Estimates for ideal, clean interfaces

cubic CdTe(100)/cubic TbNiSb(100) interface by ML-predicted r²SCAN+rVV10 → separation work 1.4 J/m^2
bcc Mo(110)/cubic BaSe(100) interface by ML-predicted r²SCAN+rVV10 (remark: this method failed a lab check: work of separation) → separation work 1.2 J/m^2
cubic ScB12(100)/CsCl-type NdHg(100) interface by ML-predicted r²SCAN+rVV10 → separation work 3.7 J/m^2
orthorhombic Y3Ge4(001)/orthorhombic HfSi(110) interface by ML-predicted r²SCAN+rVV10 → separation work 2.1 J/m^2
Ca(001)/GaN(10−10) interface by ML-predicted r²SCAN+rVV10 (remark: this method failed its lab check) → ideal work of separation (W_sep) 2 J/m^2
monoclinic ZrSe3(001)/tetragonal Sr2ZnN2(001) interface by ML-predicted r²SCAN+rVV10 → separation work 0.8 J/m^2
bcc Nb(111)/tetragonal Mo5Si3(101) interface by ML-predicted r²SCAN+rVV10 → separation work 4.5 J/m^2
tetragonal CoPt(001)/orthorhombic BaNb2O6(010) interface by ML-predicted r²SCAN+rVV10 (remark: this method failed a lab check: work of separation) → separation work 1.2 J/m^2
Fm-3m Ag(100) on Pm-3m Ti3InN(110) by ML-predicted r²SCAN+rVV10 → separation work 3 J/m^2
cubic Fe(111)/cubic ZnSe(111)A interface by ML-predicted r²SCAN+rVV10 (remark: this method failed a lab check: work of separation) → separation work 1.7 J/m^2
tetragonal AgTcO4(112)/monoclinic Zn3Mo2O9(001) interface by ML-predicted r²SCAN+rVV10 → separation work 0.8 J/m^2
La(111) on Si3N4(10−10) (β-silicon nitride structure) by ML-predicted r²SCAN+rVV10 (remark: this method failed its lab check) → ideal work of separation (W_sep) 2.6 J/m^2
R-3m LiPb(11-20) on Cmcm Fe3Al2Si4(010) by ML-predicted r²SCAN+rVV10 → separation work 1.7 J/m^2
orthorhombic PtGe(101)/bcc Na(110) interface by ML-predicted r²SCAN+rVV10 → separation work 1.6 J/m^2
trigonal ZrTe2(0001)/orthorhombic Pd3Te2(021) interface by ML-predicted r²SCAN+rVV10 → separation work 0.7 J/m^2
Pnma Ca2GeO4(010) on I-42d CuAlS2(101) by ML-predicted r²SCAN+rVV10 → separation work 1.7 J/m^2
hexagonal NbN(10-10)/orthorhombic Ag3AsS4(010) interface by ML-predicted r²SCAN+rVV10 (remark: this method failed a lab check: work of separation) → separation work 0.6 J/m^2
CsCl-type TmTl(100)/B2 TiRe(100) interface by ML-predicted r²SCAN+rVV10 → separation work 3.7 J/m^2
P-3m1 PtSe2(0001) on P-62m CaAgAs(10-10) by ML-predicted r²SCAN+rVV10 (remark: this method failed a lab check: work of separation) → separation work 0.8 J/m^2
monoclinic TaSb2(001)/rhombohedral MgTiO3(01-12) interface by ML-predicted r²SCAN+rVV10 (remark: this method failed a lab check: work of separation) → separation work 2.4 J/m^2
orthorhombic SrSn(001)/tetragonal ZnSnAs2(101) interface by ML-predicted r²SCAN+rVV10 (remark: this method failed a lab check: work of separation) → separation work 1 J/m^2
cubic LaP(100)/cubic SnF3(100) interface by ML-predicted r²SCAN+rVV10 → separation work 0.9 J/m^2
hexagonal Pt2B(0001)/HfO2(001) (Pbca) interface by ML-predicted r²SCAN+rVV10 (remark: this method failed a lab check: work of separation) → separation work 1.2 J/m^2
Ca(111)/TaSi2(10−11) interface by ML-predicted r²SCAN+rVV10 (remark: this method has passed no lab check, and failed one on pairs that react) → ideal work of separation (W_sep) 2.1 J/m^2